| Crystal | Space group | System | Theory | Remark | Result |
|---|---|---|---|---|---|
| Zn2SnO4 | P4322 | O migration by the vacancy mechanism, charge: -2, path: the easiest | ML-HSE06 on a learned potential's paths | - | activation barrier for hopping 1.1 eV |
| tetragonal HgBe4Te5 | #82 | - | ML-HSEsol | - | static dielectric constant κ 10 |
| Pu2I3 | P3m1 | - | ML-r2SCAN+D4 | - | bulk modulus 17 GPa |
| CuBSeS | Cc | V on Cu's site | ML-r2SCAN with HSE06 band edges | further charges may be stable | (+/0) level relative to the valence band maximum 1.5 eV |
| monoclinic Ir3PdGe4 | #6 | - | ML-r²SCAN | - | G-modulus 74 GPa |
| GaAl2P3 | Cc | Ti on Al's site | ML-HSE06 | further charges may be stable | (+/0) level relative to the valence band maximum 0.9 eV |
| ZrOs8B | P-31m | - | ML-r²SCAN | - | heat of formation 0.0 eV per atom |
| 1L WSSe (S side down)/Ir(111) interface | - | - | ML-r2SCAN+rVV10 with HSE06 band edges | this method failed a lab check | Schottky barrier to the conduction band 0.8 eV |
| monoclinic Nd2TiO5 | #14 | - | ML-r2SCAN+U and HSE06 | - | static dielectric constant κ 14 |
| amorphous Ti73Ca27 oxynitride with 40% N | - | - | ML-r²SCAN | a learned potential made the glass | DC dielectric constant 27 |
| tetragonal lithium indium telluride | #122 | - | ML-HSE06 | - | electronic part of the relative permittivity (εel) 6.2 |
| Rb2SnF4 | P-1 | - | ML-r²SCAN | - | electronic part of the relative permittivity (εel) 2.4 |
| Ca3Fe22Sb7N31 | Cm | Sb migration by the vacancy mechanism, charge: 3, path: the easiest | ML-r2SCAN on a learned potential's paths | - | activation barrier for hopping 1.7 eV |
| monoclinic YCuTeS | #14 | Zr dopant on an Y site | ML-DD-RSH-CAM | further charges may be stable | (+/0) level relative to the valence band maximum 0.9 eV |
| amorphous In46Ge27Zn15Cu12 oxide | - | - | ML-r²SCAN | a learned potential made the glass | DC dielectric constant 13 |
| HfGeTe4(010) [Cmc21] on a V2AlC(0001) [P63/mmc] substrate, fit 2 | - | - | ML-r2SCAN+rVV10 | this method failed a lab check | interfacial work of separation 2.1 J m⁻² |
| CoAl(110)/Si-terminated A15-structured V3Si(111) interface | - | - | ML-r2SCAN+rVV10 | this method failed a lab check | interfacial work of separation 3.7 J m⁻² |
| Cs4SbV8O20 | P21/c | - | ML-r2SCAN+U | - | average electron effective mass 31 m0 |
| orthorhombic CdH2SBr2 | #36 | - | ML-r2SCAN+rVV10 | - | hole eff. mass 2.4 m0 |
| PbTe(100) [Fm-3m]/Sb2S3(100) [Pnma] heterostructure | - | - | ML-r2SCAN+rVV10 with HSE06 band edges | - | valence band lineup (film measured from the substrate) 1.0 eV |
| triclinic Ca3ZnGeSO5 | #2 | - | ML-r²SCAN | - | r2SCAN-calculated ε_inf 3.7 |
| rhombohedral SrLaNS | #160 | - | ML-HSE06 | - | electronic part of the relative permittivity (εel) 5.7 |
| LiCl(100) [Fm-3m] on a SiO2(10-11) [P3221] substrate, fit 2 | - | - | ML-r2SCAN+rVV10 | this method failed a lab check | interfacial work of separation 1.2 J m⁻² |
| GeAsSe(001) [Pnna] on an AlN(11-20) [P63mc] substrate, fit 2 | - | - | ML-r2SCAN+rVV10 | this method failed a lab check | interfacial work of separation 0.5 J m⁻² |